Predictions of a model fitted to DFT for known or invented materials:

We ran ML-DFT-r2SCAN on Mn4TiTe4 (I-42m, No. 121) (at 300 K) and found that its 90% thermal conductivity accumulation frequency is 60 cm-1.